Note: every value here is a machine-learned estimate of the named method's result; none was calculated or measured. Some random noise has been added.

For a system consisting of a layer of Bi(0001) on a substrate of NiGe(011) (MnP structure) with O at an areal density of 4.2 nm^-2 sandwiched between them (remark: this method has passed no lab check, and failed one on pairs that react), the ML-r2SCAN+rVV10 separation energy per unit area (after relaxation, impurity kept on the side that minimizes the energy) is 1.3 J/m2.
As for an overlayer of Mo(110) on TiN(110) (rock salt structure) with B at 1/2 monolayer coverage at the buried interface (remark: this method has passed no lab check, and failed one on pairs that react), the work of adhesion (energy per area to part the interface into relaxed surfaces, leaving the impurity where the energy is lower) with ML-r2SCAN+rVV10 comes out at about 4.0 J/m².
Estimated impurity-modified work of separation for Ti(0001) on Ti-ended Mn5Si3-type Ti5Si3(10-11) with 8.2 atoms/nm² of H between them (remark: not checked against measurements) (ML-r2SCAN): about 3.4 J/m2.
For the best-site segregation energy (interface minus semiconductor interior) of Au at an interstitial site at the buried interface of TaSi2 (CrSi2 type)-covered Ge(111) (remark: an idealized interface), ML-r2SCAN yields about -2.60 eV.
The ML-r2SCAN data give the interfacial segregation energy for Ca (fcc) on Si(001) with one Mg atom in place of a host Si atom at the interface (remark: an idealized interface) as -2.6 eV.
